ML-r2SCAN predicts that AgTiCaY [F-43m, cubic] has an elastic constant (C11) of 73 GPa.

ML-r2SCAN gives Pt4AgFeLu2 [P1, triclinic] an elastic constant (C11) of 229 GPa.